Output of a DFT surrogate for possibly hypothetical materials.

According to ML-r2SCAN+U, Zr₃VO₅(OH)₃ [#11] has a ΔE to next CB (same spin) of 0.04 eV.
At the ML-r2SCAN+U level, SrFe(SO₄)₂ [#2] shows a ΔE to next CB (same spin) of 0.11 eV.
According to ML-r2SCAN+U, NpV₂O₆ [#12] has a ΔE to next CB (same spin) of 0.08 eV.
At the ML-r2SCAN+rVV10 level, LiPuF₅ [#5] shows a ΔE to next CB (same spin) of 0.07 eV.
At the ML-DFT (r2SCAN) level, PaCr2GaFe3Ni6O17 [Cmmm] shows a ΔE to next CB (same spin) of 0.02 eV.
At the ML-DFT (r2SCAN) level, Na2CeYS4 [P2/m] shows a ΔE to next CB (same spin) of 0.09 eV.
According to ML-r2SCAN+U, CaFe₂Nb₂(PO₄)₆ [#148] has a ΔE to next CB (same spin) of 0.00 eV.
At the ML-r2SCAN+rVV10 level, Gd₃AlO₄Br₄ [#38] shows a ΔE to next CB (same spin) of 0.01 eV.
According to ML-r2SCAN+U+rVV10, Rb₂Cu₂NiCl₆ [#2] has a ΔE to next CB (same spin) of 0.09 eV.
According to ML-r2SCAN+U, Rb4TbYAm3Np3O24 [P-1] has a ΔE to next CB (same spin) of 0.05 eV.
According to ML-r2SCAN+U, BaNiRh₂O₅ [#123] has a ΔE to next CB (same spin) of 0.18 eV.
At the ML-r2SCAN+U level, LuMn₄Cu₂IrO₈ [#164] shows a ΔE to next CB (same spin) of 0.26 eV.